Surrogate-model predictions

PdSb2(110) (Pa-3)/NaI(100) (Fm-3m) interface | ML-r2SCAN+rVV10 (remark: this method failed a lab check: work of separation) | work of separation: 0.4 J/m²
Al(110) (Fm-3m)/RbHoSe2(10-11) (R-3m) interface | ML-r2SCAN+rVV10 (remark: this method failed a lab check: work of separation) | work of separation: 0.6 J/m²
V2GaC(10-10) (P6_3/mmc)/BaMg2P2(10-11) (P-3m1) interface | ML-r2SCAN+rVV10 (remark: this method failed a lab check: work of separation) | work of separation: 1.1 J/m²
Pt6Si5(001) (P2_1/m)/BaMg2Bi2(10-11) (P-3m1) interface | ML-r2SCAN+rVV10 (remark: this method failed a lab check: work of separation) | work of separation: 1.4 J/m²